{"compound": "scandium hafnium oxide (ScHf3O8)", "space_group": "P1", "method": "ML-HSE06 hybrid DFT", "high-frequency dielectric constant": 4.67}
{"compound": "thallium zirconium chloride (TlZrCl7)", "space_group": "P21", "method": "ML-r2SCAN meta-GGA", "ε_elec from r2SCAN": 3.49}